Machine-learning estimates, not calculations

Calculations on CaAg (001) covered by Ti$_5$Al$_2$C$_3$ (0001) with surrogate r²SCAN+rVV10 yield a work of interfacial separation of 2.2 J/m2.
Calculations on strontium (0001) covered by PtSb (10$\bar{1}$0) with surrogate r²SCAN+rVV10 yield a work of interfacial separation of 1.9 J/m2.
Calculations on YNi$_2$ (110) covered by copper germanium telluride (010) with surrogate r²SCAN+rVV10 yield a work of interfacial separation of 2.5 J/m2.
With surrogate r²SCAN+rVV10, we obtain for potassium telluride (111) covered by LiPb (11$\bar{2}$0) (remark: this method failed a lab check: work of separation) a work of interfacial separation of 0.4 J/m2.
With surrogate r²SCAN+rVV10, we obtain for lanthanum oxyfluoride (100) covered by zinc orthostannate (001) [spinel (100)] a work of interfacial separation of 1.7 J/m2.
Calculations on Ru$_4$Si$_3$ (001) covered by TaIr$_3$ (100) with surrogate r²SCAN+rVV10 yield a work of interfacial separation of 5 J/m2.
With surrogate r²SCAN+rVV10, we obtain for Pm-3m FeCo(110) on P6/mmm ThNi2(0001) a work of interfacial separation of 4.1 J/m2.
Calculations on cadmium telluride (110) covered by YRh$_2$ (110) with surrogate r²SCAN+rVV10 (remark: this method failed a lab check: work of separation) yield a work of interfacial separation of 1.8 J/m2.
Calculations on Pm-3m NdHg(110) on P4/mmm CoPt(100) with surrogate r²SCAN+rVV10 yield a work of interfacial separation of 3.6 J/m2.
Calculations on zirconium ditelluride (0001) covered by AlB2-type yttrium disilicide (10$\bar{1}$1) with surrogate r²SCAN+rVV10 yield a work of interfacial separation of 0.5 J/m2.
With surrogate r²SCAN+rVV10, we obtain for tetragonal hafnium oxide (100) covered by lanthanum dihydride (111) (remark: this method failed a lab check: work of separation) a work of interfacial separation of 1.6 J/m2.
Calculations on Pnma Ni2Si(001) on P-3m1 BaMg2Sb2(10-11) with surrogate r²SCAN+rVV10 (remark: this method failed a lab check: work of separation) yield a work of interfacial separation of 1.5 J/m2.